These notes report only estimates from a machine-learned model of what the named methods would give, not calculations or measurements. Some random noise has been added.

If ML-HSE06 is used for an interstitial F atom in the first coordination shell of an extra N atom between lattice sites in germanium, the resulting complex binding energy (sum of the two neutral formation energies minus that of the neutral pair) is 2.19 eV.
Estimated stepwise interstitial binding energy for a vacant site bordered by four Zn in substitutional positions in germanium with the Ru_i defect attached (remark: all defects neutral) (ML-HSE06): 2.0 eV.
Property: pairwise binding energy; system: Bi on the As sublattice adjacent to Mg substituting for Al in AlAs (remark: all defects neutral); ML-HSE06 value: about 0.7 eV.
The ML-r2SCAN data give the segregation energy per atom (most stable interface position minus a position inside the semiconductor) for one Al atom in place of a host Si atom at the buried interface of Pd-covered Si(001) (remark: an idealized interface) as -1.65 eV.
The table lists the ML-r2SCAN interface segregation energy for P on a host lattice site at an interface site in the Y2In (relaxed from COD 1539401)/SiGe(001) stack (remark: an idealized interface) as -1.66 eV.
With the ML-r2SCAN functional, the interfacial work of separation (both surfaces relaxed, impurity retained by the one that binds it more strongly) for a film of W(110) on α-cristobalite-type SiO2(111) with P at 5.7 atoms per nm² at the interface (remark: not checked against measurements) works out to 0.4 J/m².
Note that the ML-HSE06 pair binding energy (neutral charge states, negative if unbound) for rutile GeO2 containing an empty O lattice site and the Ca_Ge substitutional defect as nearest neighbours is 4.6 eV.
The ML-HSE06 prediction for the defect binding energy (pair and separate parts all uncharged, positive means bound) of Ti occupying one Ge site and Pt on the Ge sublattice side by side in Ge is 1.18 eV.
Evaluating the defect-defect binding energy for a complex of a single Nb adatom and the O-on-Se substitution at nearest-neighbour separation in monolayer WSe2 (remark: all defects neutral) with ML-HSE06 gives 0.55 eV.
ML-r2SCAN | the Zr interstitial in the interfacial region of Nb3Rh/Si(001) (remark: an idealized interface) | segregation energy (energy change on moving the dopant from inside the semiconductor to its most stable interface site) | -2.8 eV
The entry for the Ru(0001)/rock salt-type MgO(110) stack with 2.4 atoms of Cl per square nanometre between the layers (remark: not checked against measurements) records the ML-r2SCAN relaxed adhesion energy (work per area to split the interface, minimized over which surface keeps the impurity) as about 0.28 J/m².
The ML-HSE06 result for the neutral binding energy (referenced to the two isolated neutral defects, positive if pairing is favoured) of Sc on the Si sublattice in the first coordination shell of one Li atom in an interstitial position in SiGe, ordered as zinc blende (the real alloy is random) is 1.2 eV.
The predicted neutral complex binding energy for SiGe (F-43m) containing B on the Si sublattice and the La-on-Si substitution as nearest neighbours, using ML-HSE06, is about 0.2 eV.
As for SiGe, ordered as zinc blende (the real alloy is random) containing interstitial Au and P on the Si sublattice as nearest neighbours (remark: all defects neutral), the pair binding energy with ML-HSE06 comes out at about 0.9 eV.
For a single S atom replacing Si at an interface site in the Os/Si(110) stack (remark: an idealized interface), we find the ML-r2SCAN segregation energy (final minus initial energy as the dopant leaves the semiconductor interior for the best interface site) to be -1.81 eV.
For Ag(001) on rock salt-type VC(001) with 5.2 atoms of S per square nanometre where the two meet (remark: this method has passed no lab check, and failed one on pairs that react), the relaxed interfacial work of separation expected from ML-r2SCAN+rVV10 is 0.8 J/m².
